Machine-learning estimates for known or invented materials (not first-principles results)

ML-r2SCAN+rVV10 gives P63/mmc Pt2B(0001) on Fm-3m Cs2ZrCl6(110) (remark: this method failed a lab check) a work of separation of 0.38 J/m².
ML-r2SCAN+rVV10 predicts that R-3m RbLaO2(10-14) on I41/amd ThCl4(001) (remark: this method failed a lab check) has a work of separation of 0.68 J/m².
ML-r2SCAN+rVV10 gives the trigonal BaSb<sub>2</sub>O<sub>6</sub> (11-20)/tetragonal MoB (001) interface (remark: this method failed a lab check) a work of separation of 1.97 J/m².
ML-r2SCAN+rVV10 predicts that the orthorhombic Cu<sub>3</sub>Sn (100)/cubic LaMg<sub>2</sub> (100) interface (remark: this method failed a lab check) has a work of separation of 2.12 J/m².
ML-r2SCAN+rVV10 predicts that the hexagonal MoTe<sub>2</sub> (0001)/trigonal SrZn<sub>2</sub>As<sub>2</sub> (0001) interface (remark: this method failed a lab check) has a work of separation of 0.44 J/m².
ML-r2SCAN+rVV10 gives the SiC (110) [F-43m]/cubic ZnSe (110) interface (remark: this method failed a lab check) a work of separation of 1.31 J/m².
ML-r2SCAN+rVV10 gives the monoclinic NbSe<sub>3</sub> (001)/orthorhombic InBr (010) interface, coincidence cell 2 (remark: this method failed a lab check) a work of separation of 0.35 J/m².
ML-r2SCAN+rVV10 predicts that the rhombohedral Ag<sub>3</sub>AsS<sub>3</sub> (11-20)/hexagonal LaSeF (10-10) interface (remark: this method failed a lab check) has a work of separation of 0.54 J/m².
ML-r2SCAN+rVV10 gives Fm-3m Pd(110) on 6H SiC(0001)B (remark: this method failed a lab check) a work of separation of 4.07 J/m².
ML-r2SCAN+rVV10 gives the tetragonal CaHI (001)/monoclinic HfZrO<sub>4</sub> (001) [ferroelectric hafnia (100)] interface (remark: this method failed a lab check) a work of separation of 0.31 J/m².
ML-r2SCAN+rVV10 gives the cubic CaF<sub>2</sub> (110)/tetragonal PrOBr (001) interface (remark: this method failed a lab check) a work of separation of 0.24 J/m².
ML-r2SCAN+rVV10 predicts that the tetragonal Ba<sub>2</sub>ZnN<sub>2</sub> (001)/rhombohedral Bi<sub>2</sub>Se<sub>3</sub> (0001) interface (remark: this method failed a lab check) has a work of separation of 0.70 J/m².
ML-r2SCAN+rVV10 predicts that the hexagonal V<sub>2</sub>AlC (0001)/tetragonal Ca<sub>4</sub>Sb<sub>2</sub>O (001) interface (remark: this method failed a lab check) has a work of separation of 1.72 J/m².
ML-r2SCAN+rVV10 gives Fm-3m CaSe(100) on P-3m1 MgO2H2(0001) (remark: this method failed a lab check) a work of separation of 0.36 J/m².
ML-r2SCAN+rVV10 predicts that the cubic C (110)/orthorhombic CdP<sub>2</sub> (100) interface (remark: this method failed a lab check) has a work of separation of 1.85 J/m².
ML-r2SCAN+rVV10 gives the cubic LaAlO<sub>3</sub> (110)/rhombohedral CdCl<sub>2</sub> (0001) interface (remark: this method failed a lab check) a work of separation of 0.28 J/m².
ML-r2SCAN+rVV10 gives the tetragonal MgSb<sub>2</sub>O<sub>6</sub> (001)/tetragonal CuGaSe<sub>2</sub> (103) interface (remark: this method failed a lab check) a work of separation of 1.45 J/m².
ML-r2SCAN+rVV10 predicts that the rhombohedral Ba<sub>3</sub>V<sub>2</sub>O<sub>8</sub> (0001)/trigonal SrMg<sub>2</sub>Sb<sub>2</sub> (0001) interface (remark: this method failed a lab check) has a work of separation of 0.69 J/m².
ML-r2SCAN+rVV10 gives the cubic TiCoSb (110)/rhombohedral GeTe (11-20) interface, coincidence cell 2 (remark: this method failed a lab check) a work of separation of 1.96 J/m².
ML-r2SCAN+rVV10 predicts that the cubic RbCaF<sub>3</sub> (100)/orthorhombic AlInN<sub>2</sub> (010) [wurtzite (10-10)] interface (remark: this method failed a lab check) has a work of separation of 1.08 J/m².
ML-r2SCAN+rVV10 predicts that the orthorhombic Bi<sub>2</sub>S<sub>3</sub> (100)/rhombohedral MoS<sub>2</sub> (0001) interface (remark: this method failed a lab check) has a work of separation of 0.26 J/m².
ML-r2SCAN+rVV10 predicts that the cubic CuI (111)A/tetragonal Sr<sub>2</sub>ZnN<sub>2</sub> (001) interface, coincidence cell 2 (remark: this method failed a lab check) has a work of separation of 0.89 J/m².
ML-r2SCAN+rVV10 predicts that the tetragonal ZnF<sub>2</sub> (101)/hexagonal WC (10-10) interface (remark: this method failed a lab check) has a work of separation of 0.98 J/m².
ML-r2SCAN+rVV10 predicts that the hexagonal Ru (10-10)/cubic K<sub>2</sub>Te (110) interface, coincidence cell 2 (remark: this method failed a lab check) has a work of separation of 1.26 J/m².